Neural-network predictions for possibly hypothetical materials

ML-r2SCAN+rVV10 with HSE06 band edges run on P4/nmm ZrS(001) on P-3m1 MgAl2C2(10-11) (remark: this method failed a lab check) finished: ΦBn = 1.7 eV
ML-r2SCAN+rVV10 with HSE06 band edges run on P-3m1 Ag2F(01-11) on Fm-3m PbSe(100) (remark: this method failed a lab check) finished: ΦBn = -0.1 eV
ML-r2SCAN+rVV10 with HSE06 band edges run on Pr(0001)/K2Te(110) Schottky contact, fit 3 (remark: this method failed a lab check; 4f levels left out) finished: ΦBn = 0.3 eV
ML-r2SCAN+rVV10 with HSE06 band edges run on Ti6O(10-10)/AlF3(01-12) Schottky contact (remark: this method failed a lab check) finished: ΦBn = 2.8 eV
ML-r2SCAN+rVV10 with HSE06 band edges run on NbP(001)/TlBr(110) Schottky contact (remark: this method failed a lab check) finished: ΦBn = 0.2 eV
ML-r2SCAN+rVV10 with HSE06 band edges run on P63/mmc V2AlC(10-10) on I41/amd TaBO4(110) (remark: this method failed a lab check) finished: ΦBn = 0.7 eV
ML-r2SCAN+rVV10 with HSE06 band edges run on NbGe2(10-10)/Mg3Nb6O11(10-10) Schottky contact, fit 2 (remark: this method failed a lab check) finished: ΦBn = 0.5 eV
ML-r2SCAN+rVV10 with HSE06 band edges run on LaSe(100)/MgAl2O4(110) Schottky contact (remark: this method failed a lab check) finished: ΦBn = 2.1 eV
ML-r2SCAN+rVV10 with HSE06 band edges run on Ag(110)/NaBr(100) Schottky contact (remark: this method failed a lab check) finished: ΦBn = 1.8 eV
ML-r2SCAN+rVV10 with HSE06 band edges run on LaPb3(100)/HfGeO4(001) Schottky contact (remark: this method failed a lab check) finished: ΦBn = 1.4 eV
ML-r2SCAN+rVV10 with HSE06 band edges run on Pt2Si(100)/ZnF2(100) Schottky contact (remark: this method failed a lab check) finished: ΦBn = 1.8 eV
ML-r2SCAN+rVV10 with HSE06 band edges run on P4/mbm Nb3B2(100) on Pm-3m BaZrO3(100), fit 2 (remark: this method failed a lab check) finished: ΦBn = 1.0 eV
ML-r2SCAN+rVV10 with HSE06 band edges run on PrMg(111)/Na2Te(110) Schottky contact, fit 2 (remark: this method failed a lab check; 4f levels left out) finished: ΦBn = 0.3 eV
ML-r2SCAN+rVV10 with HSE06 band edges run on P42/mnm TaO2(101) on P42/mnm TiO2(100) (remark: this method failed a lab check) finished: ΦBn = 0.4 eV
ML-r2SCAN+rVV10 with HSE06 band edges run on Fm-3m Al(100) on P42/mnm Bi2MgO6(101) (remark: this method failed a lab check) finished: ΦBn = -1.0 eV
ML-r2SCAN+rVV10 with HSE06 band edges run on TaNi2(110)/CdF2(111) Schottky contact (remark: this method failed a lab check) finished: ΦBn = 0.3 eV
ML-r2SCAN+rVV10 with HSE06 band edges run on FeNi3(100)/BaO(100) Schottky contact (remark: this method failed a lab check) finished: ΦBn = 0.5 eV
ML-r2SCAN+rVV10 with HSE06 band edges run on Al(100)/Te4O9(0001) Schottky contact (remark: this method failed a lab check) finished: ΦBn = 0.3 eV
ML-r2SCAN+rVV10 with HSE06 band edges run on Sc3InN(110)/MgAl2O4(111) Schottky contact, fit 2 (remark: this method failed a lab check) finished: ΦBn = 1.9 eV
ML-r2SCAN+rVV10 with HSE06 band edges run on P4/mmm TiAl(110) on Fm-3m BaS(100), fit 2 (remark: this method failed a lab check) finished: ΦBn = 0.3 eV
ML-r2SCAN+rVV10 with HSE06 band edges run on P63/mmc NiSb(10-10) on F-43m BeS(110) (remark: this method failed a lab check) finished: ΦBn = 1.8 eV
ML-r2SCAN+rVV10 with HSE06 band edges run on P63/mmc Zr(10-11) on Fm-3m NaI(100) (remark: this method failed a lab check) finished: ΦBn = 0.8 eV
ML-r2SCAN+rVV10 with HSE06 band edges run on Hf2Te(001)/ferroelectric orthorhombic ZrO2(210) Schottky contact (remark: this method failed a lab check) finished: ΦBn = 0.9 eV
ML-r2SCAN+rVV10 with HSE06 band edges run on P-6m2 WN(0001) on Fm-3m AgBr(100) (remark: this method failed a lab check) finished: ΦBn = 0.5 eV
ML-r2SCAN+rVV10 with HSE06 band edges run on NbAs(001)/WS2(0001) Schottky contact (remark: this method failed a lab check) finished: ΦBn = 0.6 eV
ML-r2SCAN+rVV10 with HSE06 band edges run on CoAl(111)/AlN(0001)A Schottky contact (remark: this method failed a lab check) finished: ΦBn = 2.9 eV
ML-r2SCAN+rVV10 with HSE06 band edges run on Cmcm TiSi2(010) on P-6m2 InSe(0001) (remark: this method failed a lab check) finished: ΦBn = 0.0 eV
ML-r2SCAN+rVV10 with HSE06 band edges run on Al(110)/MgSb2O6(001) Schottky contact (remark: this method failed a lab check) finished: ΦBn = 0.0 eV
ML-r2SCAN+rVV10 with HSE06 band edges run on P63/mmc Ho(10-10) on Pnma Sb2S3(100) (remark: this method failed a lab check; 4f levels left out) finished: ΦBn = 0.5 eV
ML-r2SCAN+rVV10 with HSE06 band edges run on Sb2Te(0001)/InGaP2(100) [zincblende (110)] Schottky contact (remark: this method failed a lab check) finished: ΦBn = 1.1 eV
ML-r2SCAN+rVV10 with HSE06 band edges run on CuTe(001)/RbLaS2(0001) Schottky contact (remark: this method failed a lab check) finished: ΦBn = 3.1 eV
ML-r2SCAN+rVV10 with HSE06 band edges run on Pnma Ni2Si(001) on I41/amd BaCu2O2(100) (remark: this method failed a lab check) finished: ΦBn = 1.0 eV